Estimates, from a fitted model

# ML-estimated elastic modulus [GPa]; ML-estimated point of fusion [K]; ML-estimated compression modulus [GPa]; ML-estimated average atomic volume [Å³ per atom]; ML-estimated highest optical phonon frequency [cm-1]
Zr0.4Ta0.6C 500 3800 289 11.59 664
Hf0.16Zr0.84B2 516 3400 238 10.18 803
Si19Os7SO19 186 1700 135 13.74 863
NbTa3C5 497 3300 310 10.89 739
Co0.99Ni0.01 207 1700 190 11.06 269
Fe2AlC 243 1700 180 10.54 645
Sc3Gd2Ti4S6 137 1900 94 18.26 364
PrB2S2 [P4/mbm] 141 1800 87 16.14 976